1. AlN(0001) with a NiGe overlayer: ML-DFT (r2SCAN) areal energy density of the interface 2.17 J m-2
2. ZnO(000-1) with a NiGe overlayer: ML-DFT (r2SCAN) areal energy density of the interface 1.45 J m-2
3. α-Ga2O3(0001) with a Pt3Sn overlayer: ML-DFT (r2SCAN) areal energy density of the interface 1.27 J m-2
4. AlSb(001) with a Sr5Si3 overlayer: ML-DFT (r2SCAN) areal energy density of the interface -0.66 J m-2
5. Ta on InAlP2(110): ML-DFT (r2SCAN) areal energy density of the interface -0.06 J m-2
6. HfRh3 on AlGaSb2(001): ML-DFT (r2SCAN) areal energy density of the interface 0.20 J m-2
7. SiGe(110) with a Hf2Au overlayer: ML-DFT (r2SCAN) areal energy density of the interface 0.40 J m-2
8. InAlP2(001) with a V3Pt overlayer: ML-DFT (r2SCAN) areal energy density of the interface 0.53 J m-2
9. In2AsP(001) with a Hf2Pd overlayer: ML-DFT (r2SCAN) areal energy density of the interface -0.13 J m-2
10. Si(110) with a Cr overlayer: ML-DFT (r2SCAN) areal energy density of the interface 0.91 J m-2
11. BeTe(001) with a LaPt5 overlayer: ML-DFT (r2SCAN) areal energy density of the interface 0.28 J m-2
12. GaN(000-1) with a RhGe overlayer: ML-DFT (r2SCAN) areal energy density of the interface 1.72 J m-2
13. CdSe(10-10) with an YC2 overlayer: ML-DFT (r2SCAN) areal energy density of the interface -0.93 J m-2
14. GdB2 on GaSb(110): ML-DFT (r2SCAN) areal energy density of the interface 0.39 J m-2
15. CuAl on diamond(110): ML-DFT (r2SCAN) areal energy density of the interface 3.83 J m-2
16. ScSi on ZnTe(001): ML-DFT (r2SCAN) areal energy density of the interface 0.04 J m-2
17. In2AsP(001) with a ScSb overlayer: ML-DFT (r2SCAN) areal energy density of the interface -0.03 J m-2
18. SiGe(110) with a TiRe overlayer: ML-DFT (r2SCAN) areal energy density of the interface 0.36 J m-2
19. ZnSe(001) with a ZrGe2 overlayer: ML-DFT (r2SCAN) areal energy density of the interface -0.24 J m-2
20. Ga2AsP(001) with a LaPd3 overlayer: ML-DFT (r2SCAN) areal energy density of the interface 0.08 J m-2
21. c-BN(001) with an YCu5 overlayer: ML-DFT (r2SCAN) areal energy density of the interface 3.29 J m-2
22. AlN(0001) with a CuAl2 overlayer: ML-DFT (r2SCAN) areal energy density of the interface 1.58 J m-2
23. IrSn2 on InAlAs2(001): ML-DFT (r2SCAN) areal energy density of the interface 0.94 J m-2
24. Ge(111) with an YGa2 overlayer: ML-DFT (r2SCAN) areal energy density of the interface 0.27 J m-2